{"compound": "SrMg (110) grown on cubic TaN (100)", "method": "ML-r²SCAN+rVV10", "remark": "this method failed a lab check", "ideal work of separation (W_sep) [J m⁻²]": 1.55}
{"compound": "NiSb (10-11) grown on ZnAl2Te4 (001), lattice match 2", "method": "ML-r²SCAN+rVV10", "remark": "this method failed a lab check", "ideal work of separation (W_sep) [J m⁻²]": 1.28}
{"compound": "ZrGe2 (010) grown on NaBiO3 (0001)", "method": "ML-r²SCAN+rVV10", "remark": "this method failed a lab check", "ideal work of separation (W_sep) [J m⁻²]": 4.23}
{"compound": "Fd-3m Si(100) on R-3m KPrS2(10-14)", "method": "ML-r²SCAN+rVV10", "remark": "this method failed a lab check", "ideal work of separation (W_sep) [J m⁻²]": 0.93}
{"compound": "TiN (100) grown on Cr5B3 (112), lattice match 2", "method": "ML-r²SCAN+rVV10", "remark": "this method failed a lab check", "ideal work of separation (W_sep) [J m⁻²]": 3.38}
{"compound": "P-3m1 MgCl2(0001) on R-3m B6P(10-11)", "method": "ML-r²SCAN+rVV10", "remark": "this method failed a lab check", "ideal work of separation (W_sep) [J m⁻²]": 0.20}
{"compound": "SrGa4O7 (100) grown on Ba2ZnO3 (001)", "method": "ML-r²SCAN+rVV10", "remark": "this method failed a lab check", "ideal work of separation (W_sep) [J m⁻²]": 1.98}
{"compound": "ZrB12 (110) grown on CaZrO3 (010), lattice match 2", "method": "ML-r²SCAN+rVV10", "remark": "this method failed a lab check", "ideal work of separation (W_sep) [J m⁻²]": 2.33}
{"compound": "Zr3O (0001) grown on TiSi (210), lattice match 3", "method": "ML-r²SCAN+rVV10", "remark": "this method failed a lab check", "ideal work of separation (W_sep) [J m⁻²]": 3.71}
{"compound": "ZnRh2O4 (110) grown on Sr2TiO4 (001)", "method": "ML-r²SCAN+rVV10", "remark": "this method failed a lab check", "ideal work of separation (W_sep) [J m⁻²]": 1.60}
{"compound": "Ba2PbO4 (001) grown on MgSe (100)", "method": "ML-r²SCAN+rVV10", "remark": "this method failed a lab check", "ideal work of separation (W_sep) [J m⁻²]": 0.90}
{"compound": "PrCd (100) grown on Ta2Se (001)", "method": "ML-r²SCAN+rVV10", "remark": "this method failed a lab check", "ideal work of separation (W_sep) [J m⁻²]": 1.49}
{"compound": "TlI (001) grown on ScN (100)", "method": "ML-r²SCAN+rVV10", "remark": "this method failed a lab check", "ideal work of separation (W_sep) [J m⁻²]": 0.46}
{"compound": "RbLaO2 (10-14) grown on Sc2O3 (100)", "method": "ML-r²SCAN+rVV10", "remark": "this method failed a lab check", "ideal work of separation (W_sep) [J m⁻²]": 1.59}
{"compound": "ScN (100) grown on BaAu2P4 (001)", "method": "ML-r²SCAN+rVV10", "remark": "this method failed a lab check", "ideal work of separation (W_sep) [J m⁻²]": 1.05}
{"compound": "Fd-3m Ge(110) on R-3m Ba3V2O8(0001)", "method": "ML-r²SCAN+rVV10", "remark": "this method failed a lab check", "ideal work of separation (W_sep) [J m⁻²]": 0.25}
{"compound": "K2Te (111) grown on tetragonal HfO2 (001)", "method": "ML-r²SCAN+rVV10", "remark": "this method failed a lab check", "ideal work of separation (W_sep) [J m⁻²]": 0.33}
{"compound": "Amm2 BaTiO3(010) on F-43m BAs(110)", "method": "ML-r²SCAN+rVV10", "remark": "this method failed a lab check", "ideal work of separation (W_sep) [J m⁻²]": 1.46}
{"compound": "CuS2 (110) grown on KLaO2 (10-14)", "method": "ML-r²SCAN+rVV10", "remark": "this method failed a lab check", "ideal work of separation (W_sep) [J m⁻²]": 0.60}
{"compound": "PrMg (111) grown on CeO2 (111)", "method": "ML-r²SCAN+rVV10", "remark": "this method failed a lab check", "ideal work of separation (W_sep) [J m⁻²]": 2.32}
{"compound": "InTe (111) grown on ZnSnP2 (101)", "method": "ML-r²SCAN+rVV10", "remark": "this method failed a lab check", "ideal work of separation (W_sep) [J m⁻²]": 0.86}
{"compound": "Fm-3m Co(110) on Fm-3m MgS(100)", "method": "ML-r²SCAN+rVV10", "remark": "this method failed a lab check", "ideal work of separation (W_sep) [J m⁻²]": 1.35}
{"compound": "Ag (100) grown on BeO (11-20), lattice match 2", "method": "ML-r²SCAN+rVV10", "remark": "this method failed a lab check", "ideal work of separation (W_sep) [J m⁻²]": 0.53}
{"compound": "Fm-3m AgCl(110) on Fm-3m SrF2(111)", "method": "ML-r²SCAN+rVV10", "remark": "this method failed a lab check", "ideal work of separation (W_sep) [J m⁻²]": 0.49}